LiInSnP2S (Pca2_1, No. 29), point defect Va(S), at the defect's most favorable μ limit by ML-r2SCAN+rVV10 with HSE06 band edges (remark: further charges may be stable) → formation energy ΔEf with the Fermi level at the center of the bandgap 1.33 eV
BS (R-3m), Cl on S's site, in the growth that favours it most by ML-r2SCAN+rVV10 with HSE06 band edges (remark: further charges may be stable) → formation energy ΔEf with the Fermi level at the center of the bandgap 3.18 eV
Rb2PtSeS (Imm2), interstitial Na by an ML model of the study of a defect (r2SCAN, against HSE06's band edges) (remark: further charges may be stable) → defect formation energy E_f (EF at midgap, most favorable chemical potentials) 1.71 eV
Sr2VN3 (Cmc21), interstitial H, in the growth that favours it most by ML-r2SCAN with HSE06 band edges (remark: further charges may be stable) → formation energy ΔEf with the Fermi level at the center of the bandgap 0.48 eV